# ML estimates (not simulated directly)

crystal & symmetry & method & θ$_D$ [K] \\
\hline
rhombohedral NiPd$_3$As$_8$ & No. 148 & ML-DFT-r2SCAN & 375 \\
rhombohedral MgAgOs$_4$Al$_2$ & No. 166 & ML-DFT-r2SCAN & 366 \\
rhombohedral Y$_8$CTe$_4$S$_3$ & No. 166 & ML-DFT-r2SCAN & 340 \\
DyCo3Si2Ni8 & I4/mmm & ML-DFT-r2SCAN & 458 \\
BaSrLi2H6 & Pm-3m & ML-DFT-r2SCAN & 486 \\
cubic Ca$_4$BaRh & No. 216 & ML-DFT-r2SCAN & 188 \\
tetragonal RuPd$_6$Ga & No. 123 & ML-DFT-r2SCAN & 319 \\
Mg6SbAs3 & Ia-3 & ML-DFT-r2SCAN & 323 \\
Ba3MgGa20Rh3 & I-4 & ML-DFT-r2SCAN & 280 \\
tetragonal Ca$_4$Ni$_3$As$_8$Ru$_2$Rh$_3$ & No. 115 & ML-DFT-r2SCAN & 329 \\
Ca2ZnTiO5 & Ima2 & ML-DFT-r2SCAN & 561 \\
orthorhombic La$_2$Cu$_6$Si$_2$RuRh$_{16}$ & No. 65 & ML-DFT-r2SCAN & 359 \\
Au5Ge2Ga & P1 & ML-DFT-r2SCAN & 140 \\
triclinic Zn(PF$_6$)$_2$ & No. 1 & ML-r2SCAN+rVV10 & 308 \\
tetragonal ScAu$_2$ZnCo & No. 119 & ML-DFT-r2SCAN & 224 \\
monoclinic Cs$_2$H$_6$MoO$_6$Cl$_2$ & No. 6 & ML-DFT-r2SCAN & 223 \\
Y2PtSn6 & Cmc21 & ML-DFT-r2SCAN & 245 \\
triclinic Au$_7$MnF$_{12}$ & No. 2 & ML-r2SCAN+U & 157 \\
triclinic B$_{13}$H$_9$CdP$_5$S$_5$ & No. 2 & ML-r2SCAN+rVV10 & 276 \\
Ag3AlGe2 & P63/mmc & ML-DFT-r2SCAN & 201 \\
tetragonal Mg$_3$Cu$_4$Ga & No. 139 & ML-DFT-r2SCAN & 382 \\
Ho2Al7Ga & R-3 & ML-DFT-r2SCAN & 350 \\
zircon DyVO$_4$ & - & ML-DFT-r2SCAN & 430 \\
trigonal Ti$_2$ScZrP$_4$ & No. 156 & ML-DFT-r2SCAN & 559 \\
monoclinic V$_3$Ir$_3$In$_2$ & No. 4 & ML-DFT-r2SCAN & 325 \\
rhombohedral Y$_2$AuAl$_3$ & No. 166 & ML-DFT-r2SCAN & 377 \\
orthorhombic GdRhZn & No. 62 & ML-DFT-r2SCAN & 227 \\
tetragonal Zr$_5$RuRh$_4$ & No. 123 & ML-DFT-r2SCAN & 244 \\
hexagonal Zr$_2$HfCo$_3$ & No. 194 & ML-DFT-r2SCAN & 317 \\
cubic NiAu$_7$ & No. 225 & ML-DFT-r2SCAN & 150 \\
tetragonal Sc$_3$Al & No. 123 & ML-r2SCAN+rVV10 & 449 \\
trigonal V$_9$Hg$_2$B$_{16}$ & No. 164 & ML-DFT-r2SCAN & 709 \\